crystal  space group  system  functional  result
LiEuPS4  I41/acd  at 300 K  ML-r²SCAN  % of heat-carrying phonon scattering from 4ph processes 9.1
Mg5SnGa4  P4/mmm  -  ML-r²SCAN  resistivity scaling figure of merit ρλ for the best axis 7.6 ×10⁻¹⁶ Ω m²